Estimates, from a fitted model

# ML-estimated band gap [eV]; ML-estimated atomic volume [Å³ per atom]
Pd₀.₀₅Lu₁.₉₅MgS₄ 2.99, 23.4
InSbTe₉Y₄ 0.57, 30.9
Na₁.₉K₀.₁Te 2.45, 31.7
B₂Cs₂Se₇ 2.30, 29.1
H₇HfLaO₁₂Sb₂ 4.24, 10.67
H₂O₄P 7.86, 10.55
NiO₅SrY₂ 2.47, 13.00
Ge0.89Pb0.11Se 0.95, 24.3
Cu₂GeSe₀.₉₆S₂.₀₄ 1.45, 19.51
GdPbRbSe₄ 1.38, 30.8
Ce₄GaSbTe₉ 0.64, 32.0
Pr(InO2)3 3.11, 13.45
As₂O₈SmTl₃ 3.55, 17.17
BaMoO6Se0.9S0.1 3.63, 15.17
GaSb₀.₈P₀.₂ 0.87, 26.6
Li13As4N10Cl3 3.95, 12.37